Rough figures, taken from calculations and perturbed at random.

Here the binding energy E_b for neutral defects (> 0 is attractive) for Hf on Al's site next to Sc on Al's site in wurtzite AlN (P63mc) is given by approximate HSE06 as about 0.1 eV.
If you need the binding energy E_b for neutral defects (> 0 is attractive) for hydrogen in an interstitial position next to a tungsten dopant on a hafnium site in monoclinic ordered Hf₀.₅Zr₀.₅O₂ (Pc, monoclinic, an ordered alloy), approximate HSE06 gives about 1.38 eV.
This section concerns copper in an interstitial position next to a germanium dopant on a silicon site in α-quartz silica (P3₂21, trigonal), whose binding energy E_b for neutral defects (> 0 is attractive) in approximate HSE06 is about 0.52 eV.
If you need the binding energy E_b for neutral defects (> 0 is attractive) for lithium in an interstitial position next to a carbon dopant on an oxygen site in beta-gallium oxide, approximate HSE06 gives 0.2 eV.
This section concerns a lanthanum dopant on a strontium site next to an aluminum dopant on a titanium site in antiferrodistortive strontium titanate (remark: sensitive to the host's soft mode; the perfect host can distort, which the reference lacks), whose binding energy E_b for neutral defects (> 0 is attractive) in approximate HSE06 is 2.84 eV.
In the approximate HSE06 description of a zinc dopant on an indium site next to a tungsten dopant on an indium site in bixbyite indium oxide, the binding energy E_b for neutral defects (> 0 is attractive) is about 2.96 eV.
For a fluorine dopant on a carbon site next to a beryllium dopant on a silicon site in 4H-silicon carbide, the binding energy E_b for neutral defects (> 0 is attractive) at the approximate HSE06 level of theory is 6.22 eV.
The approximate HSE06 prediction for the binding energy E_b for neutral defects (> 0 is attractive) of C on As's site next to a vacancy of B in cubic BAs (F-43m) is 0.53 eV.
For a scandium dopant on a hafnium site next to a sulfur dopant on an oxygen site in monoclinic hafnium oxide (remark: a level of S_O–Sc_Hf may be missing), the binding energy E_b for neutral defects (> 0 is attractive) expected from approximate HSE06 is about 1.9 eV.
The binding energy E_b for neutral defects (> 0 is attractive) for a sulfur dopant on a nitrogen site next to a carbon dopant on a nitrogen site in wurtzite aluminum nitride, according to approximate HSE06, is about 4.29 eV.
